Estimates only: a machine-learned model predicted what each named method would give, and no value below is a calculation or measurement. Some random noise has been added.

The short answer is that the ML-r2SCAN segregation energy (final minus initial energy as the dopant leaves the semiconductor interior for the best interface site) for the vanadium interstitial at the amorphous Mg0.8Al0.2O1.1/Si(001) interface (remark: an idealized interface; a learned potential made the glass) is 0.1 eV.
For SiGe with the H-on-Si substitution sitting right next to the B-on-Ge substitution, the ML-HSE06 pair binding energy (energy of the isolated neutral defects minus that of the neutral pair) is 0.4 eV.
Q: What is the ML-HSE06 pair dissociation energy (energy needed to split the neutral pair into isolated neutral defects) for the 1NN complex of the Cl_i defect with Ag occupying one Si site in Si? A: 1.5 eV.
When substitutional N on the Ge site at the interface between amorphous PrYO3 and Ge(001) (remark: an idealized interface; a learned potential made the glass) is treated with ML-r2SCAN, the segregation energy (minimum dopant energy over interface sites minus its energy within the semiconductor) is about -2.2 eV.
If you need the best-site segregation energy (interface minus semiconductor interior) for S substituting for Si at an interface site in the ScSi (CrB type)/SiGe(110) stack (remark: an idealized interface), ML-r2SCAN gives about -3.90 eV.
In this work, the relaxed separation work (lower of the values for leaving the impurity on the film or on the substrate) for Pd(001) on TiO2(110) (rutile structure) with 8.5 atoms of F per square nanometre between them (remark: not checked against measurements) at the ML-r2SCAN level is 1.2 J/m2.
Turning to Cu(111) deposited over 7.0 Zr atoms per square nanometre on NiGe(210) (MnP structure) (remark: not checked against measurements), the ML-r2SCAN work of separation (relaxed separated slabs minus the joined interface, per unit area, with the impurity on its preferred side) amounts to 2.3 J/m².
Density functional theory with ML-HSE06 puts the total complex binding energy (summed formation energies of the neutral constituents minus that of the neutral cluster) for a vacancy whose nearest neighbours include three Se and one B in Si (Fd-3m) at about 8.91 eV.
Next is an interface between La and Ge(001) containing substitutional Ga on the Ge site (remark: an idealized interface), where ML-r2SCAN puts the interface segregation energy (lowest-energy interface site minus semiconductor bulk site) at -0.6 eV.
The value we adopt for the ML-r2SCAN film-substrate work of separation (including relaxation, with the impurity remaining on the surface where it is more stable) of a film of TiAl(101) on rhombohedral trifluoride-type AlF3(01-12) with Ti at a dose of 6.9e14 cm^-2 at the interface (remark: not checked against measurements) is 1.11 J/m2.
Estimated interface segregation energy (referenced to the dopant inside the semiconductor, negative if the best interface site attracts it) for Sn at a site normally held by Si where NiSi meets SiGe(001) (remark: an idealized interface) (ML-r2SCAN): about -0.7 eV.
The entry for an extra Cl atom between lattice sites at the Ta2C/Ge(111) interface (remark: an idealized interface) records the ML-r2SCAN interface segregation energy (lowest-energy interface site minus semiconductor bulk site) as -2.5 eV.
With the ML-r2SCAN functional, the segregation energy (dopant energy at the best interface site minus that inside the semiconductor) for Pd at an interstitial site at the buried interface of Sb (arsenic type)-covered Si(001) (remark: an idealized interface) works out to -1.0 eV.
Here the pair binding energy for substitutional Na on the Ge site and substitutional Zn on the Ge site in adjacent positions in the SiGe (F-43m) lattice (remark: all defects neutral) is given by ML-HSE06 as about 1.3 eV.
Density functional theory with ML-HSE06 puts the pair binding energy (energy of the isolated neutral defects minus that of the neutral pair) for an extra N atom between lattice sites paired with the B interstitial at nearest-neighbour distance in Ge at 3.37 eV.
This section concerns a single AlP3V defect in Ge, whose total association energy (energy released when the vacancy and all dopants come together, all species neutral) in ML-HSE06 is about 4.4 eV.
The pair binding energy that ML-HSE06 assigns to an interstitial Hf atom immediately neighbouring an extra O atom between lattice sites in zircon, ZrSiO4 (remark: all defects neutral) is 6.27 eV.
Modelling a cluster of two Mg and two B substituted next to a vacancy in silicon with ML-HSE06, one finds that the vacancy-dopant cluster binding energy (amount by which the neutral cluster lies below all its isolated neutral parts) is about 4.6 eV.
